Wherever a method is named below, the value is a machine-learned estimate of what it would give, not a calculation or measurement. Some random noise has been added.

Property: bulk-to-interface segregation energy; system: the erbium/silicon(110) heterointerface hosting Mn at an interstitial site (remark: an idealized interface); ML-DFT-r2SCAN value: -2.9 eV.
ML-DFT-HSE06 binding energy of the complex (> 0 is attractive) for neutral defects for the Cr_Ga–Mg_Ga complex in zinc-blende gallium antimonide (#216): 0.87 eV.
With the ML-DFT-HSE06 functional, the association energy (neutral pair from neutral constituents, energy cost of separating the pair) for In on Ge's site next to Pt on Ge's site in zinc-blende SiGe (F-43m, an ordered alloy) works out to about 0.2 eV.
At the ML-DFT-r2SCAN level, the interfacial dopant segregation energy for Al at an interstitial site sitting between the amorphous ZrO₁.₇₁N₀.₁₉ film and the SiGe₃(001) surface (remark: an idealized interface; a learned potential made the glass) is -4.8 eV.
Estimated relaxed work of separation for the interface between thallium(0001) and rock salt-type tantalum nitride (110) containing an amount of F equivalent to 1/4 ML (remark: this method has passed no lab check, and failed one on pairs that react) (ML-r²SCAN+rVV10): about 1.15 J/m^2.
Note on As on the Si sublattice at the interface of Y₃Si₅ on SiGe(100) (remark: an idealized interface): segregation energy per dopant atom with ML-DFT-r2SCAN is -0.7 eV.
Our ML-DFT-HSE06 estimate of the E$_b$ (neutral defects, positive = bound) for the (Ta$_\text{i}$–Cu$_\text{Si}$) defect complex in silicon is 2.59 eV.
For a system consisting of an interstitial Co atom complexed with an interstitial Pd atom in α-Ge, the ML-DFT-HSE06 Eb (positive = bound) for neutral defects is about 0.78 eV.
In this work, the binding energy of the added interstitial for a single Mn interstitial added to the vacancy-centred Mg4V cluster in Si (remark: all defects neutral) at the ML-DFT-HSE06 level is 2.48 eV.
What does ML-DFT-HSE06 give for the binding energy (positive if they attract) (between neutral defects) of the titanium–carbon complex (Ti_i–C_Si) in diamond cubic silicon? 0.36 eV.
With the ML-DFT-HSE06 functional, the binding energy (positive if they attract) (between neutral defects) for the (Te_O + O_i) complex in hexagonal lanthanum oxide (P-3m1) works out to -0.14 eV.
Here the neutral-interstitial binding energy for Sc at an interstitial site trapped by a vacancy with two C on neighbouring lattice sites in diamond cubic silicon is given by ML-DFT-HSE06 as 5.2 eV.
The predicted interstitial-to-cluster binding energy for the vacancy-centred GaV cluster in silicon after capturing an interstitial C atom (remark: all defects neutral), using ML-DFT-HSE06, is 5.78 eV.
ML-DFT-HSE06 puts the association energy (positive if bound) for neutral pair from neutral constituents for Si on O's site next to interstitial Na in β-Ga2O3 (C2/m) at 1.0 eV.
This section concerns the tin(100)/zinc tungstate (010) stack with F at 2.2 atoms per nm² between the layers (remark: this method failed a lab check: a work of adhesion's change between two substrates), whose work of separation (relaxed separated slabs minus the joined interface, per unit area, with the impurity on its preferred side) in ML-r²SCAN+rVV10 is 0.72 J/m^2.
If ML-DFT-HSE06 is used for diamond cubic Si (Fd-3m) containing a single Li interstitial attached to a vacancy decorated with four C on adjacent substitutional sites, the resulting capture energy (drop in energy on adding one neutral interstitial to the neutral cluster) is 3.5 eV.
For interstitial Cl at the Zr₅Ge₃ (Mn5Si3 type)/silicon(110) interface (remark: an idealized interface), the segregation energy (negative when the best interface site is more stable than a site inside the semiconductor) expected from ML-DFT-r2SCAN is about -3.38 eV.
